Machine-learning estimates for materials that may not exist (not first-principles results)

ML-r²SCAN run on AlGaN2(000-1)–ErAu2 interface finished: specific interface energy γi = 1.32 J/m²
ML-r²SCAN run on N-terminated diamond(111)–TiGa3 interface finished: specific interface energy γi = 4.43 J/m²
ML-r²SCAN run on YSi on F-terminated diamond(001) finished: specific interface energy γi = -2.91 J/m²
ML-r²SCAN run on β-Ga2O3(001)–HfPt3 interface finished: specific interface energy γi = 1.16 J/m²